Machine-learning estimates:

Crystal	Functional	Remark	p-type SBH [eV]
Im-3m V(110) on P63/mmc InSe(0001)	ML-r2SCAN+rVV10 with HSE06 band edges	this method failed a lab check	0.5